Calculated results with some random noise added

Compound, Case, Functional, Ε(+3/+2) above the valence band maximum [eV]
rock-salt MgO, 1NN complex of the Ga-on-Mg substitution with a vacancy on the O sublattice, approximate HSE06, 2.02